Machine-learned estimates follow: all values approximate what the named method would give, and none is a calculation or measurement. Some random noise has been added.

Turning to the complex formed by a C atom occupying an O lattice site and a Pt atom occupying a Ce lattice site in ceria (ceric oxide) (Fm3̄m, No. 225), the ML-estimated hybrid DFT (HSE06) pair binding energy (positive if bound) for neutral pair from neutral constituents amounts to about 3.3 eV.
When the O–C complex (O(i)–C(O)) in anatase (titanium dioxide) is treated with ML-estimated hybrid DFT (HSE06), the binding energy (positive if they attract) (between neutral defects) is about 3.3 eV.
In ML-estimated hybrid DFT (HSE06), the association energy (neutral pair from neutral constituents, positive if bound) associated with C on As's site next to interstitial H in zinc-blende GaAs (F-43m) is 2.6 eV.
For the binding energy (positive if they attract) (between neutral defects) of a nearest-neighbor Na(i)–W(Y) pair in cubic yttrium oxide (Ia-3, No. 206), ML-estimated hybrid DFT (HSE06) yields 0.7 eV.
Modelling a zirconium-on-gallium substitution adjacent to a sulfur-on-oxygen substitution in IGZO (InGaZnO₄) (No. 10, ordered alloy structure) with ML-estimated hybrid DFT (HSE06), one finds that the association energy for neutral defects (> 0 is attractive) is about -0.08 eV.
The predicted association energy (neutral defects, positive if bound) for C on Zn's site next to Nb on Zn's site in zinc-blende ZnSe (F-43m), using ML-estimated hybrid DFT (HSE06), is 0.90 eV.
